Crystal, Method, Remark, Electron barrier from the first layer into the second [eV]
interface of In0.1875Ga0.8125As0.5625P0.4375 with In0.3125Al0.6875P on InP(001), ML-HSE06+SOC, this method failed a lab check, 0.2
In0.375Ga0.625As/In0.8125Al0.1875As on AlP0.3125Sb0.6875(110), ML-HSE06+SOC, this method failed a lab check, 0.2
interface of GaAs0.875P0.125 with In0.25Ga0.75As0.1875P0.8125 on GaAs(001), ML-HSE06+SOC, this method failed a lab check, 0.2
interface of ZnSe with In0.875Ga0.125As on GaSb(001), ML-HSE06+SOC, this method failed a lab check, -0.7
interface of In0.4375Ga0.5625As0.5625P0.4375 with GaAs on GaSb(001), ML-HSE06+SOC, this method failed a lab check, -0.1
interface of In0.5Al0.4375Ga0.0625As with MgSe on In0.875Al0.125As(001), ML-HSE06+SOC, this method failed a lab check, 0.7
Zn0.1875Cd0.8125Se/Hg0.5Zn0.5S0.5Se0.5 on InP(001), ML-HSE06+SOC, this method failed a lab check, -0.3
interface of Ge with In0.3125Al0.625Ga0.0625As on GaAs(001), ML-HSE06+SOC, this method failed a lab check, 0.2